# Predictions of a model fitted to DFT

With an ML model of a dielectric-dependent hybrid+SOC, we obtain for the Ba$_{x}$Pb$_{1-x}$SnO$_{3}$ (x = 0.5)/CaSnO$_{3}$ interface, (001) orientation, at the in-plane lattice constant of PbSnO$_{3}$ (remark: this method failed a lab check) a CBO (CaSnO$_{3}$ − Ba$_{0.5}$Pb$_{0.5}$SnO$_{3}$) of 0.7 eV.